NaTi18Ga6C9O6 (space group R3) by ML-r²SCAN → estimated band gap 0.00 eV
BaSiAsP (space group P21/m), at 300 K by ML-r²SCAN+rVV10 → κL (isotopically pure) 1.81 W/mK
HfScSi (space group P6̄2m) by ML-r²SCAN → intraband plasma frequency 2.37 eV
Sn₄Cu₈Hf₇B₄ (space group P1̄), pair of Cu_Sn and Sn_Cu antisite defects, charge: 0 by ML-r²SCAN → site-exchange energy for two neighboring atoms 1.78 eV
MgZnO (Mg fraction 0.25)/Mg₀.₁₈₇₅Cd₀.₁₈₇₅Zn₀.₆₂₅O heterojunction, strained to ZnO (0001) by ML-HSE06 with spin–orbit coupling (remark: this method failed a lab check) → VBO (first layer − the second layer) -0.09 eV
Pt₃V/amorphous HfSiO₄ by ML-r²SCAN (remark: a learned potential made the glass) → work of separation W_sep without relaxation 1.07 J m⁻²
glassy Se₀.₆₄Sb₀.₃Ge₀.₀₆ by ML-r²SCAN (remark: a learned potential made the glass) → static relative permittivity εr 21.4
In0.4375Al0.0625Ga0.5As/In0.875Ga0.125P on InAs0.75P0.25(001) by ML-HSE06 with spin–orbit coupling (remark: this method failed a lab check) → CBO (second layer − the first layer) 0.28 eV
AlZnAgLa (space group F4̄3m) by ML-r²SCAN → intraband plasma frequency 5.46 eV
MnSrTeO₅F₂ (space group P2₁/c), O_F by ML-r²SCAN with HSE06 band edges (remark: further charges may be stable) → (0/+1) defect level above the top of the valence band 0.97 eV
Fm-3m Cu(111) on I-42d CdSnP2(110) by ML-r²SCAN+rVV10 with HSE06 band edges (remark: this method failed a lab check) → Ec − EF at the interface 0.22 eV
glassy Si₀.₉N₀.₀₅Fe₀.₀₅ (density 2.475 g/cm³) by ML-r²SCAN+rVV10 (remark: a learned potential made the glass) → elastic modulus (E) 128 GPa
Ag2TiTe2Se (space group Cmc21) by ML-r²SCAN and r²SCAN+rVV10 → electronic dielectric constant 11.3
CuPbMg₃₀O₃₂ (space group P4/mmm), pair of Pb_Mg and Mg_Pb antisite defects, charge: 0 by ML-r²SCAN → site-exchange energy for two neighboring atoms 0.86 eV
glassy lanthanum silicon oxynitride (La₀.₆₉Si₀.₃₁O₁.₀₆₄N₀.₃₉₄) by ML-r²SCAN (remark: a learned potential made the glass) → formation energy -2.86 eV atom⁻¹
glassy Ta₀.₅₃Al₀.₃₃Hf₀.₁₄O₂.₁ by ML-r²SCAN (remark: a learned potential made the glass) → static relative permittivity εr 14.4